Estimates for ideal, clean interfaces

ML-estimated r2SCAN+rVV10 gives the B-terminated MgB2(10−14)/Cd(0001) interface (remark: this method has passed no lab check, and failed one on pairs that react) a reversible work per unit area to separate the interface into two free surfaces of 1.17 J m⁻².
ML-estimated r2SCAN+rVV10 predicts that SrCaGe(001) deposited on TeO3(01-12) has a work per unit area to separate the interface into two free surfaces of 4.86 J m⁻².